Task: estimate the ML-r2SCAN+U result for NaWO(BiO4) (space group P-1) (evaluated at temperature T = 300 K).
Answer: lattice contribution to the thermal diffusivity 0.74 mm²/s

Task: estimate the ML-DFT-r2SCAN result for CaMg3Co3Te6Mo (space group Imm2).
Answer: product of resistivity and electron mean free path along the least favourable axis 405 ×10⁻¹⁶ Ω m²

Q: What does ML-DFT-r2SCAN give for Ca2Pt3 (space group Cmcm)?
A: The ε_2^inter(5 eV) is 6.27.

Q: What does ML-r2SCAN with HSE06 band edges give for α-Ga2O3 (0001) covered by ZrVSi (remark: this method failed a lab check)?
A: The barrier height Φ_Bp is 4.60 eV.

Q: What does ML-r2SCAN+rVV10 give for GaSnS (space group R-3m)?
A: The longitudinal sound velocity v_L is 3.55 km s⁻¹.

Task: estimate the ML-DFT-r2SCAN result for Ge2IrRu9Au12 (space group P3m1).
Answer: logarithmic derivative of the magnetic moment with respect to volume 3.63

Task: estimate the ML-DFT-r2SCAN result for PdIn2Zn3 (space group P4/mmm).
Answer: ε_2^inter(0.5 eV) 94

Q: What does ML-DFT-HSE06 give for Cs2Mg(SeO3)2 (space group R-3m)?
A: The estimated band gap with SOC is 6.02 eV.

Task: estimate the ML-DFT-r2SCAN result for Zr2Ta3Ga (space group R-3m).
Answer: ε_2^inter(1 eV) 44.2

Q: What does ML-r2SCAN+rVV10 give for TlAl3(BTe3)4 (space group R32)?
A: The average volume per atom is 29.5 Å³/atom.

Task: estimate the ML-r2SCAN+rVV10 result for NaLiMgS2 (space group P3m1) (evaluated at temperature T = 300 K).
Answer: phonon thermal conductivity (κ_ph) 4.7 W m-1 K-1

Q: What does ML-DFT-r2SCAN give for In3Co4Ti4 (space group I-43m)?
A: The elastic stiffness constant C44 is 60.9 GPa.

Task: estimate the ML-DFT-r2SCAN result for V2WSi6 (space group Amm2).
Answer: ε_2^inter(0.75 eV) 18.0

Task: estimate the ML-r2SCAN+rVV10 result for germanium-phosphorus-tellurium glass (36 at.% Ge, 21 at.% P and 43 at.% Te) (remark: a learned potential made the glass).
Answer: CN_avg 2.9

Q: What does ML-r2SCAN shifted to the HSE06 gap give for KYAl6S9 (space group Pmmn)?
A: The refractive index at a wavelength of 589 nm is 2.27.

Q: What does ML-DFT-r2SCAN give for YFeAg4 (space group P21/m)?
A: The DOS at the Fermi level is 0.499 per eV per atom.

Q: What does ML-DFT-r2SCAN give for Sc4Pt3In16 (space group Pmm2)?
A: The ρ_0 × λ is 26.6 ×10⁻¹⁶ Ω m².

Task: estimate the ML-r2SCAN+U result for Sb2FeCrO6 (space group R3).
Answer: highest Γ-point LO phonon wavenumber 663 cm^-1

Q: What does ML-r2SCAN+rVV10 with HSE06 band edges give for the CaF2-type NiSi2 (110)/trigonal Se (10-10) contact (remark: this method failed a lab check)?
A: The barrier height Φ_Bp is 0.60 eV.

Task: estimate the ML-HSE06 with spin–orbit coupling result for the MgSe0.75S0.25/InP heterojunction (substrate: Zn0.0625Cd0.9375Se(001)).
Answer: estimated band gap of InP 1.13 eV

Task: estimate the ML-r2SCAN+U result for K2Mn2Se3 (space group Pnma).
Answer: density of states effective mass for electrons 3.0 m0

Q: What does ML-r2SCAN+rVV10 give for Na4Cu2Te2S (space group Cmcm)?
A: The F_vib(50 K) is 24.2 meV/atom.

Q: What does ML-r2SCAN+rVV10 shifted to the HSE06 gap give for CsBiTe2 (space group P63/mmc)?
A: The refractive index along the c axis at 589 nm is 3.77.

Q: What does ML-r2SCAN+rVV10 give for ZnGe3S6 (space group P-31m)?
A: The F_vib(298 K) is -8 meV/atom.

Task: estimate the ML-r2SCAN+rVV10 and r2SCAN result for Ag2HfTe3 (space group P21/m).
Answer: electron-polaron mass m_pol 0.72 m0

Q: What does ML-DFT-r2SCAN give for Tm4RhGa3 (space group P-3)?
A: The bulk-to-shear modulus ratio is 2.22.

Q: What does ML-r2SCAN with HSE06 band edges give for a missing tellurium atom in ruthenium ditelluride (RuTe2) (space group Pa-3) (remark: further charges may be stable)?
A: The E_CBM - E(+1/0) is 0.07 eV.

Q: What does ML-DFT-r2SCAN give for Y3Sc4In6Cu10 (space group Immm)?
A: The v_m is 2.93 km s⁻¹.

Q: What does ML-DFT-r2SCAN give for CaLa15Y4 (space group P4/mmm)?
A: The elastic stiffness constant C44 is 25.0 GPa.

Task: estimate the ML-DFT-r2SCAN result for In9As2Ir9Rh4 (space group Pm).
Answer: Young's modulus 164 GPa

Q: What does ML-r2SCAN+U give for NdBiOS2 (space group P4/nmm)?
A: The bulk-to-shear modulus ratio is 2.34.

Q: What does ML-r2SCAN+rVV10 give for zinc fluoride (ZnF2) (space group P42/nmc)?
A: The estimated lowest direct energy gap with spin–orbit effects is 4.51 eV.